# Output of a DFT surrogate for possibly hypothetical materials (not calculations)

When Sc₂Ti₇N₉ [Fm-3m] is calculated with ML-DFT (r2SCAN), the shear modulus is 199 GPa.
We ran ML-DFT (r2SCAN) on CaY₂Ag₃ [P4/mmm] and found that its shear modulus is 24.9 GPa.
When Ni₆Pd₅Ge₆ [Cmm2] is calculated with ML-DFT-PBEsol, the shear modulus is 50 GPa.
We ran ML-DFT (r2SCAN) on Sc₅GaTi₄O₁₇ [P2₁/c] and found that its shear modulus is 88 GPa.
We ran ML-DFT (r2SCAN) on Ca₄YScSe₄ [P3m1] and found that its shear modulus is 22.2 GPa.
When Ba₂MgIn₂P₄ [R-3] is calculated with ML-r2SCAN+rVV10, the shear modulus is 27.4 GPa.
When Fe₂Cu₃Ti [P4/mmm] is calculated with ML-DFT (r2SCAN), the shear modulus is 56 GPa.
We ran ML-DFT (r2SCAN) on HgAs₂S₄ [P1] and found that its shear modulus is 9.8 GPa.